Estimates for ideal, clean interfaces

Compound	Functional	Remark	Work of separation [J/m2]
film of Ga (010) on BaO-terminated cubic perovskite-structured BaSnO3 (001)	ML-r2SCAN+rVV10	this method failed a lab check: a work of adhesion's change between two substrates	0.9
orthorhombic Zr3AlN (021) on a cubic RuAl (100) substrate	ML-r2SCAN+rVV10	-	6.1
trigonal Ta2C (10-10) on an orthorhombic SiSe2 (110) substrate	ML-r2SCAN+rVV10	this method failed a lab check: work of separation	1.9
Fd-3m ZrMo2(110) on P6/mmm MgB2(0001)	ML-r2SCAN+rVV10	-	5.5
bcc Mo (110) on a cubic Mo3Ge (110) substrate	ML-r2SCAN+rVV10	-	4.9
film of CuZn (110) on zircon-structured HfSiO4 (100)	ML-r2SCAN+rVV10	this method failed a lab check: a work of adhesion's change between two substrates	0.8
hexagonal Mg (0001) on a hexagonal CdSe (0001)A substrate	ML-r2SCAN+rVV10	this method failed a lab check: work of separation	1.1
fcc Rh (100) on a tetragonal Cu2ZnGeS4 (001) substrate	ML-r2SCAN+rVV10	this method failed a lab check: work of separation	2
P4/nmm Ta2Se(001) on Pm-3m Ca3SnO(110)	ML-r2SCAN+rVV10	this method failed a lab check: work of separation	0.7
cubic TiIr3 (110) on a B2 ErMg (100) substrate	ML-r2SCAN+rVV10	-	4.8
Fm-3m Th(111) on P63/mmc Mo2GaC(0001)	ML-r2SCAN+rVV10	-	4
P63mc CdS(0001)A on P-3m1 CaZn2P2(0001)	ML-r2SCAN+rVV10	-	0.8
P4/mmm MnIr(112) on Fm-3m Ir2P(111)	ML-r2SCAN+rVV10	-	4
Fm-3m Pd(110) on P-4m2 Ga2AsP(112) [zincblende (110)]	ML-r2SCAN+rVV10	this method failed a lab check: work of separation	3.1
fcc Pd (110) on a rhombohedral NaHF2 (01-12) substrate	ML-r2SCAN+rVV10	this method failed a lab check: work of separation	0.5
film of Nb (110) on B-terminated aluminium diboride-structured MgB2 (0001)	ML-r2SCAN+rVV10	this method has passed no lab check, and failed one on pairs that react	7.1